ML-HSE06 predicts that Ba3LaTaAl2O10 (R3, #146) has a predicted band gap of 5.27 eV.
ML-HSE06 gives BaAl3In3P6 (P2_1, #4) a predicted band gap of 1.62 eV.
ML-HSE06 gives KAg3Zn4O12 (Im-3) a predicted band gap of 1.47 eV.
ML-HSE06 gives Ti6O13 (Fmmm, #69) a predicted band gap of 2.32 eV.